tetragonal ScMn$_2$IrC (space group P4/mmm) was studied in ML-r²SCAN, where its Poisson's ratio equals 0.26.

Within ML-r²SCAN, hexagonal AgTiTe$_2$ (space group P6$_3$/mmc) is found to have a Poisson's ratio of 0.34.

Within ML-r2SCAN+rVV10, triclinic V$_4$CdTe$_{10}$W$_2$Se$_3$ (space group P$\bar{1}$) is found to have a Poisson's ratio of 0.26.

Within ML-r²SCAN, orthorhombic Sr$_6$Mg$_3$Ti$_3$PdO$_{17}$ (space group Cmm2) is found to have a Poisson's ratio of 0.24.

Within ML-r²SCAN, orthorhombic Zr$_4$Al$_6$Si$_6$NiPt (space group Pmmn) is found to have a Poisson's ratio of 0.24.

Within ML-r²SCAN, monoclinic Zn$_2$Si$_2$As$_3$P (space group C2) is found to have a Poisson's ratio of 0.24.

Within ML-r2SCAN+U, monoclinic PdF$_2$ (space group P2$_1$/c) is found to have a Poisson's ratio of 0.33.

Within ML-r²SCAN, cubic Au$_{16}$Se$_7$ (space group I$\bar{4}$3m) is found to have a Poisson's ratio of 0.41.

Within ML-r²SCAN, rhombohedral Sn$_5$SiS$_4$ (space group R$\bar{3}$m) is found to have a Poisson's ratio of 0.29.

Within ML-r²SCAN, Ca3AlRh4 (space group P4/mmm) is found to have a Poisson's ratio of 0.31.

hexagonal ZrTaC (space group P6$_3$/mmc) was studied in ML-r²SCAN, where its Poisson's ratio equals 0.28.

monoclinic Ca$_2$Ir$_2$Fe$_3$ (space group C2/m) was studied in ML-r²SCAN, where its Poisson's ratio equals 0.31.

Within ML-r2SCAN+U, Ho5Cr(PO4)6 (space group Aea2) is found to have a Poisson's ratio of 0.30.

Within ML-r²SCAN, LaIrZnSi2 (space group I-4m2) is found to have a Poisson's ratio of 0.29.

tetragonal Pd$_2$Ag$_3$Zn$_4$Sn (space group P$\bar{4}$m2) was studied in ML-r²SCAN, where its Poisson's ratio equals 0.41.

monoclinic Te$_4$CoRh$_2$ (space group C2/m) was studied in ML-r²SCAN, where its Poisson's ratio equals 0.27.